According to ML-r²SCAN+rVV10 with HSE06 band edges, the rhombohedral B6As(0001)/trigonal La2O3(0001) interface has a VBM of the film relative to the substrate of 1.7 eV.
According to ML-r²SCAN+rVV10 with HSE06 band edges, the monoclinic As2Te3(201)/cubic BaZrO3(100) interface has a VBM of the film relative to the substrate of 1.3 eV.
At the ML-r²SCAN+rVV10 with HSE06 band edges level, the tetragonal Rb2CaH4(001)/orthorhombic ZnSb(010) interface shows a VBM of the film relative to the substrate of -1.3 eV.
At the ML-r²SCAN+rVV10 with HSE06 band edges level, P4/nmm LaOCl(001) on Fd-3m Ge(110) shows a VBM of the film relative to the substrate of -3.3 eV.